Estimated by a model fitted to DFT

formula	space group	system	theory	remark	result
ferroelectric orthorhombic HfO2	-	Ta_Hf–Ti_Hf complex	ML-hybrid DFT (HSE06)	-	pairing energy (positive if bound) for (Ta_Hf–Ti_Hf)⁷⁻ formed from Ta_Hf⁵⁻ + Ti_Hf²⁻ -1.21 eV
In2O3	Ia-3	Mn migration by the interstitial mechanism, bixbyite, charge 0	ML-DFT (r2SCAN)	-	migration barrier 0.74 eV
SiC	P63mc	H migration by the vacancy mechanism, 4H, on Si's site, paired with a vacancy of Si, charge 0	estimated DFT (r2SCAN)	-	migration barrier 4.8 eV
zinc-blende InP	-	O_P–Ti_In complex	surrogate hybrid DFT (HSE06)	-	pairing energy (positive if bound) for (O_P–Ti_In)⁰ formed from O_P⁰ + Ti_In⁰ 0.61 eV
corundum Al2O3	R-3c, no. 167	Ge diffusing interstitially, doubly positive	estimated DFT (r2SCAN)	-	migration barrier 2.33 eV
HfZrO4	Pc	C on Hf's site next to Ta on Hf's site, an ordered alloy	ML-predicted hybrid DFT (HSE06)	-	pairing energy (positive if bound) for (C_Hf–Ta_Hf)⁴⁻ formed from C_Hf⁴⁻ + Ta_Hf⁰ 0.85 eV
β-Si3N4	-	As_Si–S_N complex	surrogate hybrid DFT (HSE06)	shallow levels aren't counted	(2+/0) transition level above the valence band 2.25 eV
diamond cubic Si	Fd-3m, no. 227	Ag_Si–N_i complex	ML-predicted hybrid DFT (HSE06)	-	pairing energy (positive if bound) for (Ag_Si–N_i)⁺ formed from Ag_Si⁰ + N_i⁺ 1.16 eV
rock-salt MgO	-	P_O–Sc_Mg complex	estimated hybrid DFT (HSE06)	shallow levels aren't counted	(+/0) donor level below the conduction band 4.34 eV
monoclinic InGaZnO4	P2/m, no. 10	Hf_In–Si_Ga complex, ordered alloy structure	ML-predicted hybrid DFT (HSE06)	-	pairing energy (positive if bound) for E_F at the VBM -0.13 eV
cubic BN	F-43m, no. 216	Cd_B–F_i complex	ML-hybrid DFT (HSE06)	-	pairing energy (positive if bound) for (Cd_B–F_i)⁻ formed from Cd_B⁻ + F_i⁰ 1.02 eV
wurtzite AlN	P63mc, no. 186	B_Al–Fe_Al complex	surrogate hybrid DFT (HSE06)	-	pairing energy (positive if bound) for (B_Al–Fe_Al)⁺ formed from B_Al⁺ + Fe_Al⁰ 0.32 eV
zinc-blende Si0.5Ge0.5	-	Bi_Ge–Pd_Ge complex, ordered alloy structure	ML-predicted hybrid DFT (HSE06)	-	pairing energy (positive if bound) for E_F at the CBM 0.6 eV
diamond-cubic Ge	-	As_Ge–Te_Ge complex	ML-hybrid DFT (HSE06)	-	pairing energy (positive if bound) for E_F at the VBM -0.86 eV
beta-Ga2O3	C2/m	C on O's site next to Fe on Ga's site	ML-estimated hybrid DFT (HSE06)	-	pairing energy (positive if bound) for (C_O–Fe_Ga)⁵⁺ formed from C_O⁴⁺ + Fe_Ga⁺ 0.16 eV
wurtzite GaN	P63mc, no. 186	Hf_Ga–Ga_i complex	estimated hybrid DFT (HSE06)	-	pairing energy (positive if bound) for (Hf_Ga–Ga_i)⁴⁺ formed from Hf_Ga⁺ + Ga_i³⁺ -1.05 eV
A-La2O3	-	Sb_La–Y_La complex	surrogate hybrid DFT (HSE06)	-	pairing energy (positive if bound) for neutral pair from neutral constituents 0.14 eV
cubic C	Fd-3m, no. 227	B_C–Bi_C complex	ML-estimated hybrid DFT (HSE06)	-	pairing energy (positive if bound) for (B_C–Bi_C)²⁻ formed from B_C⁻ + Bi_C⁻ -0.85 eV